A fitted model's guesses for possibly hypothetical materials

rhombohedral AlPtBa (space group R-3m, #166) was studied in ML-r2SCAN+rVV10, where its formation energy from the elements equals -0.84 eV/atom.